## Zn₃Ga₄CuNi₁₂ in Pnma, orthorhombic
ML-r2SCAN results
plasma frequency: 3.54 eV